hexagonal Sm₃WO₆F₃ [P6₃/m, hexagonal]; ML-r2SCAN+rVV10; modulus of elasticity: 180 GPa
trigonal AlNO₄ [P3₁21, trigonal]; ML-DFT-HSE06; electronic part of the polarisability (αel): 5.4 Å³ per formula unit
hexagonal MgTi₂CO₂ [P6₃/mmc, hexagonal]; ML-DFT-PBEsol; magnetization M: 0.00 μ_B/atom
trigonal AcCrUO₆ [P3̄1c, trigonal]; ML-r2SCAN+U; hole density-of-states effective mass: 7 m₀
tetragonal Y₁₀Sc₅Al₃Ir₁₂ [P4mm, tetragonal]; ML-DFT-r2SCAN; Debye sound velocity vD: 2.5 km/s
Ta5Si3 on GaAs(001); ML-r2SCAN with HSE06 band edges (remark: this method failed a lab check); hole Schottky barrier: 0.6 eV
monoclinic MnFe₃Se₄ [Cm, monoclinic], at 300 K; ML-DFT-r2SCAN; heat-capacity-weighted mean anharmonic linewidth relative to frequency (%): 1.4
GdLu15O24 [C2]; ML-DFT-r2SCAN; elastic constant C33: 259 GPa